1. Cd2MgP4Sb2Si2 [P3]: ML-r2SCAN+rVV10 electron effective mass 0.30 m₀